| compound | space group | theory | conduction-band effective mass [mₑ] |
|---|---|---|---|
| triclinic Ge2Na8O21Sr6Tm6 | P1 | ML-r2SCAN | 1.27 |
| HfBr2I2 | C2/m | ML-r2SCAN+rVV10 | 1.95 |